an ML model of the study of a defect (r2SCAN+rVV10, against HSE06's band edges) predicts that interstitial H in RbTbS2 in P63/mmc (remark: further charges may be stable) has a defect's formation energy in mid-gap, under the growth that favours it of 1.6 eV. ML-r2SCAN+rVV10 gives the RuAl(110)/monolayer ZrS2 contact a unrelaxed work of separation of 2.0 J/m². ML-r2SCAN+rVV10 gives Zr5Al3C(10-10) (P63/mcm) grown on BaCO3(101) (Pnma) (remark: this method failed a lab check) a work of separation of 0.7 J/m². ML-r2SCAN meta-GGA gives TlAlF6 in Fm-3m (remark: without LO-TO splitting) a highest zone-center phonon frequency of 675 cm-1. ML-HSE06 + SOC predicts that the interface of In0.0625Al0.875Ga0.0625As with GaP0.875As0.125 (substrate: GaP(001)) (remark: this method failed a lab check) has a hole barrier from the first layer into the second of 0.1 eV. ML-r2SCAN meta-GGA gives trigonal Rb2PoBr6 in P31c a mean electron effective mass of 0.6 m_e. ML-r2SCAN+rVV10 predicts that double-layer PdTiTe (remark: this method failed a lab check) has a work of separation of 0.42 J/m². ML-r2SCAN+rVV10 gives a (131) slab of monoclinic CaLa5S6 in C2/m a surface energy of 0.8 J/m2.